Surrogate-model predictions

Compound; Symmetry; Case; Functional; Result
wurtzite GaN; P63mc; C on N's site next to Si on N's site; ML-predicted HSE; binding energy (positive if they attract) (between neutral defects) 1.65 eV
4H-SiC; P63mc; Mg on C's site next to interstitial O; ML-predicted HSE; binding energy (positive if they attract) (Mg_C(+1) + O_i(0) → Mg_C–O_i(+1)) 2.22 eV
alpha-aluminum(III) oxide; -; Fe–P complex (FeAl–PAl); ML-estimated HSE; binding energy (positive if they attract) (Fe_Al(-2) + P_Al(-2) → Fe_Al–P_Al(-4)) 0.11 eV
HfO2; Pca21; F on O's site next to Se on O's site; estimated HSE; binding energy (positive if they attract) (Fermi level at the host's own trapped hole's level) -1.08 eV
aluminium nitride (AlN); -; Fe–Re complex (FeAl–ReAl); ML-HSE; binding energy (positive if they attract) (Fe_Al(0) + Re_Al(+3) → Fe_Al–Re_Al(+3)) -0.05 eV